Rough figures, taken from calculations and perturbed at random

With approximate HSE06, we obtain for a Mg–N defect pair (Mg_Hf–N_O) in ferroelectric orthorhombic HfO2 a binding energy (positive if they attract) (Mg_Hf(-2) + N_O(-1) → Mg_Hf–N_O(-3)) of -0.36 eV.

Calculations on Si on Al's site next to a vacancy of Al in rhombohedral LaAlO3 (space group R-3c) with approximate HSE06 (remark: the host may rearrange around Si_Al–v_Al(+1)) yield a binding energy (positive if they attract) (Si_Al(+1) + v_Al(0) → Si_Al–v_Al(+1)) of 0.62 eV.

Calculations on Li migration by the interstitial mechanism in Cu2O (space group Pn-3m) (cuprite, charge +1) with approximate r2SCAN yield a migration barrier (in all three dimensions) of 0.14 eV.

Calculations on C on Al's site next to Ca on Al's site in α-Al2O3 (space group R-3c) with approximate HSE06 yield a binding energy (positive if they attract) (C_Al(+1) + Ca_Al(-1) → C_Al–Ca_Al(0)) of 1.13 eV.